| Compound | Method | Remark | Conduction band offset (second layer relative to the first layer) [eV] |
|---|---|---|---|
| ZnS0.25Se0.4375Te0.3125/GaAs0.8125P0.1875 on In0.25Ga0.75P(001) | ML-HSE06 + SOC | this method failed a lab check | 0.00 |